Rough figures, taken from calculations and perturbed at random

sapphire (Al2O3), hafnium at an aluminum site; approximate HSE06; CBM-referenced depth of ε(0/-1) 0.56 eV
2H-WS2 (P63/mmc), nearest-neighbour configuration of substitutional Cl on the S site and the Cl-on-S substitution; approximate HSE06 (remark: Cl_S–Cl_S(+2) has its parts in two layers); binding energy (positive if they attract) (Fermi level at the valence band's top) -0.27 eV